Output of a DFT surrogate for possibly hypothetical materials (not simulated directly)

With ML-r²SCAN, we obtain for ThSc$_{3}$GeO$_{6}$ (C2/m) an atomic volume of 14 Å^3/atom.
Calculations on Mg2I3Cl (C2/m) with ML-r2SCAN+rVV10 shifted to the HSE06 gap yield an optical absorption edge at 10 μm⁻¹ (direct transitions only) of 5.6 eV.